Surrogate-model predictions

crystal & functional & remark & work per unit area to separate the interface into two free surfaces [J/m²] \\
\hline
cubic K$_{2}$SnCl$_{6}$ (110)/cubic LiBr (100) & ML-r2SCAN+rVV10 & - & 0.15 \\
orthorhombic Pd$_{3}$B (110)/hexagonal Ru (10-11) & ML-r2SCAN+rVV10 & - & 4.26 \\
cubic ZrN (100)/orthorhombic PtSi (101) & ML-r2SCAN+rVV10 & - & 2.42 \\
fcc Cu (100)/tetragonal MnF$_{2}$ (100) & ML-r2SCAN+rVV10 & this method failed a lab check: work of separation & 0.6 \\